Learned estimates of DFT results for materials that may not exist.

[ML-DFT-r2SCAN] MgRh5Sb (space group P4/mmm, tetragonal): colour CIELAB (L*) = 84.3
[ML-DFT-r2SCAN] Nb2Al4Au (space group C2/m, monoclinic): colour CIELAB (L*) = 75.6
[ML-DFT-r2SCAN] CaCu4Zn8 (space group I4/mmm, tetragonal): colour CIELAB (L*) = 88.2
[ML-r2SCAN+rVV10] Ag2Te2IrOs (space group C2/m): colour CIELAB (L*) = 73.0
[ML-DFT-r2SCAN] TbPtIn (space group P-6m2, hexagonal): colour CIELAB (L*) = 74.1
[ML-DFT-r2SCAN] BaCaAg2Au2 (space group P-3m1): colour CIELAB (L*) = 81.7
[ML-DFT-r2SCAN] Ca2HfZr3BeAs5 (space group Cm, monoclinic): colour CIELAB (L*) = 68.3
[ML-DFT-r2SCAN] Sc3Zn4Sn2 (space group C2/m, monoclinic): colour CIELAB (L*) = 75.7
[ML-DFT-r2SCAN] Mg5Sc6Zn (space group Immm): colour CIELAB (L*) = 80.3
[ML-DFT-r2SCAN] V3HC (space group Pm-3m, cubic): colour CIELAB (L*) = 80.2
[ML-DFT-r2SCAN] Ta2Cr2Pt (space group C2/m): colour CIELAB (L*) = 81.1
[ML-DFT-r2SCAN] LaThFe2 (space group Cmcm, orthorhombic): colour CIELAB (L*) = 81.4
[ML-DFT-r2SCAN] Se5NiRu4 (space group P1, triclinic): colour CIELAB (L*) = 74.4
[ML-DFT-r2SCAN] SrMg5Ta4B6 (space group P-42m, tetragonal): colour CIELAB (L*) = 76.8
[ML-DFT-r2SCAN] SrZrRh (space group P4/nmm, tetragonal): colour CIELAB (L*) = 71.4
[ML-DFT-r2SCAN] TbInNi2Ir3Pd (space group P-62m, hexagonal): colour CIELAB (L*) = 82.5